Every entry in this file is a machine-learned estimate of what the listed functional would return, not a calculated or measured result. Some random noise has been added.

Property: work of adhesion (energy per area to part the interface into relaxed surfaces, leaving the impurity where the energy is lower); system: In(101) in contact with Mo-ended CuAl2-type Mo2B(001) across an interface containing N at 0.55 monolayer coverage (remark: this method has passed no lab check, and failed one on pairs that react); ML-estimated r2SCAN+rVV10 value: about 1.4 J/m².
For the Sb(0001)/ZnO(10-10) (wurtzite structure) boundary decorated with Ti at a coverage of 1.50 ML (remark: this method failed a lab check: a work of adhesion's change between two substrates), we find the ML-estimated r2SCAN+rVV10 relaxed work of separation (impurity left on the energetically preferred surface) to be 1.25 J/m².
The ML-estimated r2SCAN data give the work of separation (relaxed, with the impurity staying on whichever surface gives the lower energy) for rock salt-type TiN(110) coated with Ag(111), with 2/3 ML of Al at the boundary (remark: not checked against measurements) as 1.98 J/m².
The entry for Ti(0001) deposited over 2.5e14 C atoms per square centimetre on Sr-ended orthorhombic perovskite-type SrHfO3(010) (remark: not checked against measurements) records the ML-estimated r2SCAN film-substrate work of separation (including relaxation, with the impurity remaining on the surface where it is more stable) as 1.9 J/m2.
For a system consisting of NiAl(110) deposited over 9.5 Si atoms per square nanometre on Sc-ended ScB2(11-21) (aluminium diboride structure) (remark: not checked against measurements), the ML-estimated r2SCAN film-substrate work of separation (including relaxation, with the impurity remaining on the surface where it is more stable) is 2.2 J/m2.
Using ML-estimated r2SCAN, we find that the relaxed separation energy per unit area for an interface holding C at 0.12 monolayer coverage between Cr(110) and baddeleyite-type HfO2(111) (remark: not checked against measurements) is 1.7 J/m².
The entry for an interface holding S at an areal density of 4.0 nm^-2 between Ir(111) and Ta2O5(111) (B-type pentoxide structure) (remark: not checked against measurements) records the ML-estimated r2SCAN relaxed adhesion energy (work per area to split the interface, minimized over which surface keeps the impurity) as about 0.16 J/m².
Next is the Sn(100)/rock salt-type KCl(001) junction incorporating 7.7e14 Zr atoms per square centimetre (remark: this method failed a lab check: a work of adhesion's change between two substrates), where ML-estimated r2SCAN+rVV10 puts the relaxed separation work at 0.4 J/m2.
In the case of Ni(111) on AlF3(11-20) (rhombohedral trifluoride structure) with O impurities at 2.9e14 cm⁻² where the two meet (remark: not checked against measurements), the work of adhesion (energy per area to part the interface into relaxed surfaces, leaving the impurity where the energy is lower) from ML-estimated r2SCAN is 0.63 J/m².
The ML-estimated r2SCAN prediction for the relaxed work of separation (cost per unit area of detaching the film, with the impurity on the more favourable face) of the interface between NiAl(110) and TaB(111) (CrB structure) containing 13.9 atoms/nm² of B (remark: not checked against measurements) is 2.88 J/m².
Note that the ML-estimated r2SCAN+rVV10 separation energy per unit area (after relaxation, impurity kept on the side that minimizes the energy) for NbB(010) (CrB structure) coated with Al3Sc(111), with C impurities at 8.0e14 cm⁻² at the boundary (remark: this method has passed no lab check, and failed one on pairs that react) is 2.97 J/m².
Question: For the CoAl(110)/WSi-ended W5Si3-type W5Si3(110) stack with P at an areal density of 10.5 nm^-2 between the layers (remark: this method has passed no lab check, and failed one on pairs that react), what is the relaxed work of adhesion in ML-estimated r2SCAN+rVV10? Answer: 2.6 J/m2.
At the ML-estimated r2SCAN+rVV10 level, the relaxed separation work (lower of the values for leaving the impurity on the film or on the substrate) for Fe2P-type Pd2Si(11-21) coated with Au(001), with an amount of S equivalent to 1/3 ML at the boundary (remark: this method has passed no lab check, and failed one on pairs that react) is 1.34 J/m².
ML-estimated r2SCAN+rVV10 relaxed separation energy per unit area for W(110) on B-ended ScB2(11-21) (aluminium diboride structure) with a sheet density of 4.8e14 F atoms per cm² between them (remark: this method has passed no lab check, and failed one on pairs that react): 2.5 J/m2.
Within ML-estimated r2SCAN, the relaxed adhesion energy (work per area to split the interface, minimized over which surface keeps the impurity) for the interface between Au(111) and HfO2(-111) (baddeleyite structure) containing S at 0.17 monolayer coverage (remark: not checked against measurements) comes to 0.3 J/m2.
What does ML-estimated r2SCAN+rVV10 give for the relaxed interfacial work of separation of an overlayer of TiN(001) on TiSi-ended Mn5Si3-type Ti5Si3(0001) with 4.9e14 atoms/cm² of F at the buried interface (remark: this method has passed no lab check, and failed one on pairs that react)? 1.1 J/m2.
The value we adopt for the ML-estimated r2SCAN+rVV10 relaxed adhesion energy (work per area to split the interface, minimized over which surface keeps the impurity) of a film of Ni(001) on Al2O3(11-20) (corundum structure) with 9.8e14 F atoms per square centimetre at the interface (remark: this method failed a lab check: a work of adhesion's change between two substrates) is 2.2 J/m2.
